Machine-learning estimates, not calculations

anatase TiO2, complex of a Re_Ti substitution and a C interstitial
functional: estimated HSE06
remark: shallow levels aren't counted
0/-1 level, VBM-referenced: 3.42 eV